Machine-learning estimates, not calculations

SiC [F-43m], substitutional Hf on the C sublattice diffusing with a C vacancy carrying total charge +2, 3C / ML-estimated r2SCAN / migration enthalpy: 5.79 eV
alpha-GaN, As_N substitution paired with an extra, interstitial Cl atom / ML-estimated HSE06 (remark: shallow levels aren't counted) / transition level above valence band (+2/+1): 0.19 eV
zinc-blende BAs, interstitial H paired with Zr on the B sublattice at nearest-neighbour distance / estimated HSE06 / pair binding energy at total charge +1: 0.43 eV
baddeleyite (ZrO2), F on O's site next to P on O's site / ML-HSE06 (remark: shallow levels aren't counted) / distance of the +6/+4 level below the conduction band: 3.12 eV
polar orthorhombic HfO2, single Ca atom replacing Hf immediately neighbouring one Zr atom in place of a host Hf atom / ML-estimated HSE06 / binding energy (positive if they attract) (between neutral defects): 0.07 eV
wurtzite ZnO, substitutional Mo on the Zn site paired with the Zn vacancy at nearest-neighbour distance / surrogate HSE06 (remark: shallow levels aren't counted) / transition level above valence band (+1/0): 1.48 eV
ZnTe, interstitial Sb atoms, q = +1, zinc-blende / ML-predicted HSE06 / energy barrier for diffusion (excluding formation): 0.67 eV
β-Si3N4, P replacing a Si atom paired with Re substituting for Si / ML-HSE06 / pair binding energy (P_Si(-1) + Re_Si(-2) → P_Si–Re_Si(-3)): 0.65 eV
diamond cubic Si [Fd-3m], interstitial Fe as a nearest neighbour of the Mn_i defect / estimated HSE06 (remark: shallow levels aren't counted) / transition level above valence band (+2/+1): 0.34 eV
YOF [R-3m], Be migration by the vacancy mechanism, rhombohedral, on Y's site, paired with a vacancy of Y, charge -4 / ML-estimated HSE06 / migration enthalpy: 2.44 eV
α-quartz GeO2 [P3121], nearest-neighbor pair of a Be atom at an interstitial site and I in place of one O atom / ML-HSE06 / binding energy of the complex formed via I_O(0) + Be_i(0) → I_O–Be_i(0): 0.81 eV
wurtzite BeO [P63mc], vacancy of O next to interstitial vanadium (V, which isn't a vacancy) / estimated HSE (remark: shallow levels aren't counted) / transition level above valence band (+4/+3): 1.74 eV
InGaZnO4 [P2/m], Te substituting for O adjacent to a single H interstitial, an ordered alloy / ML-predicted HSE06 / reaction energy gain for Te_O(0) + H_i(+1) → Te_O–H_i(+1): 0.24 eV
θ-Al2O3, substitutional C on the O site directly beside one Sc atom in place of a host Al atom / surrogate HSE06 (remark: shallow levels aren't counted) / (-1/-2) level measured from the valence band maximum: 4.77 eV
C-type Sc2O3, Mo replacing a Sc atom next to an Y atom occupying a Sc site / ML-predicted HSE06 / binding energy (attraction positive) for Mo_Sc(-2) + Y_Sc(0) → Mo_Sc–Y_Sc(-2): 0.25 eV
zinc-blende AlAs, Ge on Al's site next to Na on Al's site / estimated HSE06 / binding energy evaluated at mid-gap: 0.73 eV